Estimates for ideal, clean interfaces

Pm-3n Nb3Pt(110) on P63/mmc Ti(10-10)
functional: ML-estimated r2SCAN+rVV10
work of separation: 4.9 J/m²